| compound | space group | case | method | remark | midgap formation energy [eV] |
|---|---|---|---|---|---|
| ordered MgTe₀.₅Se₀.₅ | Cm | substitutional lithium impurity at the magnesium site (Li_Mg), defect formation energy minimized over growth conditions | ML-r2SCAN+rVV10 with HSE06 band edges | further charges may be stable | 0.31 |
| SrSi7P10 | P1 | La on Sr's site, in the growth that favours it most | ML-r2SCAN with HSE06 band edges | further charges may be stable | 0.16 |